Approximate values: calculated results with some random noise added.

According to approximate HSE06 + spin-orbit coupling, the electron barrier from the first layer into the second for the Zn0.5625Cd0.4375S0.125Se0.875/Zn0.875Mg0.125S0.3125Te0.6875 interface, (001) orientation, at the in-plane lattice constant of InP equals 0.59 eV.
Modelling C on O's site next to Sr on Hf's site in monoclinic HfO2 (P21/c) with approximate r2SCAN, one finds that the lowest energy found relative to the nearest pair (charge -4, 4.49 Å apart) is -0.46 eV.
The approximate HSE06 data give the migration barrier (in all three dimensions) for vacancy-assisted diffusion of substitutional bismuth on silicon sites in SiC (carborundum) (F-43m, 3C, q=-1, unpaired electrons: 2) (remark: The final single points moved r2SCAN's barrier by +0.19 eV, so it depends on the k-points, or on which electronic state a run finds; At the lowest form or the saddle a carrier is only weakly bound, and spreads over much of the supercell; In HSE06 the form with 0 unpaired electrons is 0.09 eV lower, and its own barrier is 4.93 eV) as about 4.45 eV.
Entry for vacancy-assisted diffusion of substitutional chromium on silver sites in Ag (metallic silver) (Fm-3m, fcc): approximate r2SCAN activation energy of diffusion = 2.04 eV.
For reference, the approximate r2SCAN segregation energy (from the interior of Si) for As substituting for Ge or Si at the Si/Si0.75Ge0.25(001) interface (0.83×10¹⁴ atoms/cm²) (remark: the alloy is an ordered stand-in) is -0.02 eV.
[approximate HSE06] The energy relative to the main interface site (as an interstitial, in the interior of GaAs) for interstitial H at the AlAs/GaAs(001) interface (1.56×10¹⁴ atoms/cm²) (remark: a nearly equal site gives another shift) is 0.10 eV.
For interstitial Na at the Si0.5Ge0.5/Ge(001) interface (0.78×10¹⁴ atoms/cm²) (remark: the alloy is an ordered stand-in), the segregation energy (from the interior of Ge) expected from approximate r2SCAN is about -0.04 eV.
Here the metastable transition level below conduction band (0/-1) for oxygen at an interstitial site adjacent to nitrogen on the carbon site in 4H-carborundum (P6_3mc) is given by approximate HSE06 as about 2.05 eV.
For the binding energy (positive if they attract) (between neutral defects) of Al on Zr's site next to La on Zr's site in HfZrO4 (Pc, an ordered alloy) (remark: the host may rearrange around Al_Zr–La_Zr(0)), approximate HSE06 yields 1.88 eV.
In approximate r2SCAN+rVV10 with HSE06 band edges, the hole barrier from the lower sheet into the upper associated with monolayer WTeSe stacked on monolayer BiTeCl (remark: unreliable, as it has next to no gap; this method failed a lab check: barrier for holes) is -1.31 eV.
For reference, the approximate r2SCAN lowest energy found relative to the nearest pair (charge -2, 4.2 Å apart) for nitrogen on the oxygen site adjacent to aluminum on the hafnium site in ordered Hf0.5Zr0.5O2 (Pc, ordered alloy structure) is 0.0 eV.
Within approximate HSE06, the migration barrier (within the (0 0 1) plane) for Ge migration by the interstitial mechanism in WSe2 (P63/mmc, bulk 2H, charge 0, unpaired electrons: 2) (remark: r2SCAN's barrier changed by -0.14 eV from the smaller supercell to the larger, so it may not be converged in the cell's size; If the spin changes on the way, to 0 unpaired electrons, the barrier in r2SCAN could be as low as 0.63 eV; If the spin changes on the way, to 0 unpaired electrons, the barrier in HSE06 could be as low as 0.56 eV) comes to 1.08 eV.
Approximate r2SCAN segregation energy (from the interior of Si) for Sb in place of Ge or Si at the interface of Si0.5Ge0.5 on Si(110) (1.19×10¹⁴ per cm²) (remark: the alloy is an ordered stand-in): about 0.0 eV.
